Within ML-r2SCAN, HfZrNiCu (Amm2) is found to have a highest plasma frequency of 3.54 eV.